Machine-learning estimates, not calculations

Formula & Method & Remark & Work of separation W$_{sep}$ [J/m²] \\
\hline
CaZn$_{2}$P$_{2}$(0001) (P$\bar{3}$m1) with a Ca$_{4}$Bi$_{2}$O(001) (I4/mmm) overlayer & ML-estimated r2SCAN+rVV10 & - & 0.8 \\
Fm-3m TbAs(100) on R3m NiS(02-21) & ML-estimated r2SCAN+rVV10 & - & 1.27 \\
HfN(100) (Fm$\bar{3}$m) with a Nb$_{3}$B$_{2}$(100) (P4/mbm) overlayer & ML-estimated r2SCAN+rVV10 & - & 3.73 \\
Ba$_{3}$MgNb$_{2}$O$_{9}$(0001) (P$\bar{3}$m1) with a SrBiO$_{3}$(011) (P2$_{1}$/c) overlayer & ML-estimated r2SCAN+rVV10 & - & 2 \\
R-3c Ni3C(11-23) on Pm-3m CoAl(110) & ML-estimated r2SCAN+rVV10 & - & 4.18 \\
Li$_{2}$S(111) (Fm$\bar{3}$m) with a Cs$_{2}$S$_{3}$(110) (Cmc2$_{1}$) overlayer & ML-estimated r2SCAN+rVV10 & - & 0.23 \\
ErAs(100) (Fm$\bar{3}$m) with an Yb$_{3}$Si$_{5}$(10$\bar{1}$1) (P$\bar{6}$2m) overlayer & ML-estimated r2SCAN+rVV10 & - & 1.24 \\
Li(110) (Im$\bar{3}$m) with a NiGe(001) (Pnma) overlayer & ML-estimated r2SCAN+rVV10 & - & 2.38 \\
Ge(111) (Fd$\bar{3}$m) with a NbTe$_{4}$(100) (P4/mcc) overlayer & ML-estimated r2SCAN+rVV10 & this method failed a lab check: work of separation & 0.89 \\
VIr$_{3}$(100) (Pm$\bar{3}$m) with a Fe$_{2}$B(001) (I4/mcm) overlayer & ML-estimated r2SCAN+rVV10 & - & 5.74 \\
Ti$_{2}$Se(110) (Pnnm) with an YB$_{2}$(10$\bar{1}$1) (P6/mmm) overlayer & ML-estimated r2SCAN+rVV10 & - & 2.88 \\
YCrO$_{3}$(001) (Pnma) with a Pd$_{3}$S(001) (Cmcm) overlayer & ML-estimated r2SCAN+rVV10 & this method failed a lab check: work of separation & 1.44 \\
P-31m CdAs2O6(10-10) on Fm-3m SrF2(111) & ML-estimated r2SCAN+rVV10 & - & 0.64 \\
CoSn$_{2}$(100) (I4/mcm) with a NiSb$_{2}$(010) (Pnnm) overlayer & ML-estimated r2SCAN+rVV10 & - & 1.22 \\
P-3m1 PtTe2(0001) on Pm-3m VIr3(111) & ML-estimated r2SCAN+rVV10 & - & 1.97 \\
Pnma NiGe(011) on Fm-3m Co(110) & ML-estimated r2SCAN+rVV10 & - & 3.26 \\
TlF(100) (Pbcm) with a SrPd$_{2}$(110) (Fd$\bar{3}$m) overlayer & ML-estimated r2SCAN+rVV10 & this method failed a lab check: work of separation & 0.97 \\
Ar(111) (Fm$\bar{3}$m) with a BP(110) (F$\bar{4}$3m) overlayer & ML-estimated r2SCAN+rVV10 & - & 0.15 \\
Sn(100) (I4$_{1}$/amd) with a Cu$_{2}$SnTe$_{3}$(010) (Imm2) overlayer & ML-estimated r2SCAN+rVV10 & - & 0.55 \\
MoGe$_{2}$(001) (Pnma) with a Ru(0001) (P6$_{3}$/mmc) overlayer & ML-estimated r2SCAN+rVV10 & - & 4.23 \\
Fm-3m Ag(110) on P63/mmc Li3P(10-10) & ML-estimated r2SCAN+rVV10 & this method failed a lab check: work of separation & 1.03 \\
Pd$_{4}$S(110) (P$\bar{4}$2$_{1}$c) with a Nb$_{5}$Te$_{4}$(110) (I4/m) overlayer & ML-estimated r2SCAN+rVV10 & - & 2.19 \\
Cs$_{2}$Se$_{3}$(110) (Cmc2$_{1}$) with a PbSb$_{2}$O$_{6}$(10$\bar{1}$1) (P$\bar{3}$1m) overlayer & ML-estimated r2SCAN+rVV10 & - & 0.6 \\
MoTe$_{2}$(001) (P2$_{1}$/m) with a Dy(0001) (P6$_{3}$/mmc) overlayer & ML-estimated r2SCAN+rVV10 & - & 1.94 \\